Compound  Space group  Theory  Result
Sr3Ge9Bi2  Immm, orthorhombic  ML-r2SCAN  minimum Drude plasma frequency over polarization directions 2.55 eV
Na2Li2P2S6  C2/m, monoclinic  ML-r2SCAN  position of the strongest infrared absorption band 562 1/cm
Mg2CrTa2O8  P-1, triclinic  ML-r2SCAN+U  predicted dE_g^dir/d ln V 7.00 eV
GaSi2C4P  I-42m  ML-r2SCAN shifted to the HSE06 gap  589 nm absorption coefficient due to k-conserving transitions 0.0 per μm